tetragonal LaRh2Ge2 (I4/mmm) datasheet
ML-estimated lattice constant a (typ.): 4.35 Å
Assume the ML-estimated cell parameter a of PH12C4Cl (P63mc) is 8.0 Angstrom.